Estimated by a model fitted to DFT

estimated HSE06 run on Al2O3 (C2/m), Te migration by the vacancy mechanism, θ-phase, on O's site, paired with a vacancy of O, charge 0 finished: kinetic barrier to long-range diffusion = 4.45 eV
ML-estimated HSE06 run on alpha-quartz SiO2 (P3221), F on the O site paired with a K_i interstitial finished: binding energy (positive if they attract) (F_O(+1) + K_i(+1) → F_O–K_i(+2)) = -0.86 eV
ML-estimated HSE06 run on monoclinic HfO2 (P21/c), first-neighbour pair formed by a single Cu interstitial and a single Na interstitial finished: binding energy (positive if they attract) (Cu_i(+3) + Na_i(+1) → Cu_i–Na_i(+4)) = -0.42 eV
ML-estimated HSE06 run on BN (F-43m), O_N-Sn_B complex finished: binding energy for E_F pinned at mid-gap = -0.72 eV
ML-estimated HSE06 run on diamond-cubic Ge (Fd-3m), nearest-neighbor pair of an extra, interstitial K atom and an extra, interstitial Cu atom (remark: shallow levels aren't counted) finished: transition level above valence band (+2/0) = 0.68 eV
estimated HSE06 run on silicon, Al on Si's site next to Pd on Si's site finished: equilibrium binding energy at the conduction band's bottom = 0.29 eV
estimated r2SCAN run on SiC (P63mc), Ti in interstitial configuration carrying total charge 0, 4H finished: migration barrier = 2.64 eV
surrogate HSE06 run on wurtzite GaN (P63mc), nearest-neighbor pair of a Ga_i interstitial and Be in place of one Ga atom finished: association energy for Be_Ga(-1) + Ga_i(+3) → Be_Ga–Ga_i(+2) = 4.18 eV
ML-estimated HSE06 run on bixbyite In2O3, nearest-neighbour pair of the H interstitial and Na substituting for In (remark: shallow levels aren't counted) finished: transition level above valence band (+1/0) = 0.53 eV
estimated r2SCAN run on tetragonal SrTiO3, interstitial As, q = -1 finished: migration barrier = 1.04 eV
ML-r2SCAN run on bixbyite Y2O3, interstitial Pd atoms in the +3 charge state finished: migration barrier = 1.63 eV
ML-predicted HSE06 run on 2H-MoS2, B on Mo's site next to Re on Mo's site finished: binding energy, neutral complex from neutral partners = 1.26 eV